compound, symmetry, system, functional, remark, result
"cubic erbium antimonide (100)/silica(100) (I-42d) Schottky contact, coincidence cell 2", -, -, ML-r²SCAN+rVV10 with HSE06 band edges, this method failed a lab check; 4f levels left out, Schottky barrier height for electrons 2.89 eV
junction between Zn0.25Cd0.5Mg0.25Te and Zn0.375Hg0.625Te on a (001) Hg0.625Zn0.375Te substrate, -, -, ML-HSE06+SOC, this method failed a lab check, conduction-band offset (second layer minus the first layer) -0.90 eV
trigonal Mg2HgTe3 (0001) surface, "P31, no. 144", from the bulk band edges, ML-HSE06, -, ionization potential (IP) 6.06 eV
Fd-3m CoAl2O4(100) on P4mm BaTiO3(100), -, -, ML-r²SCAN+rVV10 with HSE06 band edges, -, valence-band offset (film minus the substrate) -0.20 eV